Surrogate-model predictions

formula & space group & system & theory & result \\
\hline
monoclinic HfO2 & P21/c & interstitial Na next to interstitial vanadium (V, which isn't a vacancy) & ML-HSE06 & E_bind for Naᵢ⁺ + vanadiumᵢ⁻ ⇌ (Naᵢ–vanadiumᵢ)⁰ (energy released on pairing) 0.57 eV \\
zinc-blende InP & F-43m & F_P-V_In pair & surrogate HSE06 & binding energy (positive if they attract) (F_P(+2) + v_In(-2) → F_P–v_In(0)) 2.58 eV \\
zircon-type HfSiO4 & - & interstitial Mn atom in the first coordination shell of one As atom in place of a host Si atom & surrogate HSE06 & reaction energy gain for As_Si(-1) + Mn_i(+1) → As_Si–Mn_i(0) 1.6 eV \\
diamond cubic Si & - & O substituting for Si paired with interstitial H & ML-predicted HSE06 & complex binding energy with E_F at mid-gap 2.09 eV \\
rutile GeO2 & - & N occupying one O site immediately neighbouring a single Ta atom replacing Ge & ML-estimated HSE06 & binding energy associated with N_O(+5) + Ta_Ge(+1) → N_O–Ta_Ge(+6) -1.19 eV \\
wurtzite ZnO & - & Ag at a site normally held by Zn directly beside C substituting for O & surrogate HSE06 & binding energy (positive if they attract) (Ag_Zn(+1) + C_O(+4) → Ag_Zn–C_O(+5)) 2.93 eV \\
cubic In2O3 & - & hafnium replacing an indium atom paired with tungsten substituting for indium & ML-estimated HSE06 & binding energy of the pair in charge state +4 -0.91 eV \\
wurtzite AlN & - & first-neighbour pair formed by Hf occupying one Al site and C at an interstitial site & estimated HSE06 & Fermi-level-dependent binding energy at the conduction band's bottom 1.59 eV \\
bulk 2H-MoS2 & - & interstitial H next to interstitial O & ML-HSE06 & binding energy evaluated at the valence band's top 0.37 eV \\
rutile TiO2 & P42/mnm & 1NN complex of substitutional Y on the Ti site with P substituting for O & ML-estimated HSE06 & binding energy of the -2 complex -0.28 eV \\
zinc-blende GaSb & - & strontium replacing a gallium atom beside substitutional gallium on the antimony sublattice & ML-HSE06 & association energy for Ga_Sb(0) + Sr_Ga(-1) + h⁺ → Ga_Sb–Sr_Ga(0) 0.62 eV \\
zinc-blende CdTe & F-43m & nearest-neighbor pair of a Hf atom occupying a Cd site and As in place of one Te atom & estimated HSE06 & binding energy (attraction positive) for As_Te(-1) + Hf_Cd(+2) → As_Te–Hf_Cd(+1) 0.88 eV \\
monoclinic ZrO2 & - & Mo on the Zr sublattice with Ca at a site normally held by Zr as its nearest neighbour & estimated HSE06 & E_B (neutral) 4.5 eV \\
zinc-blende GaAs & F-43m & nearest-neighbour configuration of the O interstitial and a single K atom replacing Ga & ML-estimated HSE06 & binding energy of the pair in charge state 0 0.61 eV \\
hexagonal La2O3 & - & K on the La site paired with Se substituting for O & estimated HSE06 & binding energy (positive if they attract) (K_La(-2) + Se_O(0) → K_La–Se_O(-2)) 0.36 eV \\
diamond-cubic Ge & Fd-3m & Zn substituting for Ge paired with the Zn_Ge substitutional defect at nearest-neighbour distance & ML-HSE06 & neutral binding energy -0.11 eV \\